A fitted model's guesses for real and hypothetical materials (not calculations):

1. RaCa7W8O32 (space group P1), (13-1) surface: ML-r2SCAN ionization potential (IP) 7.25 eV
2. W(110) on V2C(110) (ζ-Fe2N structure): ML-r2SCAN+rVV10 (remark: this method failed a lab check) separation work 4.92 J m-2